# Learned estimates of DFT results for possibly hypothetical materials

formula & functional & remark & estimated Tauc optical gap [eV] \\
\hline
a-S$_{17}$Si$_{21}$Ta$_{62}$ & ML-r2SCAN with HSE06's shift & a learned potential made the glass; this method failed a lab check & 2.9 \\
a-Al$_{0.64}$Si$_{0.29}$La$_{0.07}$O$_{x}$N$_{y}$ (N/(N+O) = 0.5) & ML-r2SCAN with HSE06's shift & a learned potential made the glass; this method failed a lab check & 4.8 \\
amorphous Sn14Se70S16 & ML-r2SCAN with HSE06's shift & a learned potential made the glass; this method failed a lab check & 1.4 \\
a-As$_{29}$In$_{23}$Te$_{48}$ & ML-r2SCAN with HSE06's shift & a learned potential made the glass; this method failed a lab check & 0.8 \\
amorphous Ga21In10Ag56Te13 & ML-r2SCAN with HSE06's shift & a learned potential made the glass; this method failed a lab check & 1.3 \\
a-La$_{0.62}$Ge$_{0.2}$Hf$_{0.18}$O$_{1.69}$ & ML-r2SCAN with HSE06's shift & a learned potential made the glass; this method failed a lab check & 5.3 \\
amorphous Al93Co7 oxide & ML-r2SCAN with HSE06's shift & a learned potential made the glass; this method failed a lab check & 4.6 \\
a-As$_{20}$Sb$_{26}$Te$_{54}$ & ML-r2SCAN with HSE06's shift & a learned potential made the glass; this method failed a lab check & 0.6 \\